{"formula": "fcc Mg", "case": "(111) facet", "xc": "ML-r2SCAN+rVV10", "E_surf [J m⁻²]": 0.75}
{"formula": "AlYBaO4", "sg": "I4mm", "case": "(110) facet", "xc": "ML-r2SCAN", "E_surf [J m⁻²]": 1.11}
{"formula": "Al2IrLi2", "sg": "R-3m", "case": "(0001) facet", "xc": "ML-r2SCAN", "E_surf [J m⁻²]": 0.72}
{"formula": "PbRe2O6", "sg": "R-3m", "case": "(10-119) surface", "xc": "ML-r2SCAN+rVV10", "E_surf [J m⁻²]": 1.13}